# Neural-network predictions for possibly hypothetical materials (not first-principles results)

According to ML-r2SCAN+rVV10 shifted to the HSE06 gap, H11C15SeBrO (Cc, no. 9) has a RI at 589 nm of 1.96.
At the ML-r2SCAN+rVV10 shifted to the HSE06 gap level, LaScS3 (Pnma) shows a RI at 589 nm of 2.83.
At the ML-r2SCAN shifted to the HSE06 gap level, Hg2O7S2 (P2/c, no. 13) shows a RI at 589 nm of 1.84.
At the ML-r2SCAN shifted to the HSE06 gap level, Pd3Rb2S6U (Fmmm, no. 69) shows a RI at 589 nm of 2.75.